At the ML-DFT-r2SCAN level, intermetallic Co$_{4}$PtAl (C2/m) shows an estimated E$_{g}$ of 0.0 eV.